# A fitted model's guesses

ML-r2SCAN+rVV10 with HSE06 band edges gives monolayer SnSe on RuAl(110) (remark: this method failed a lab check) a barrier height Φ_Bn of 0.69 eV.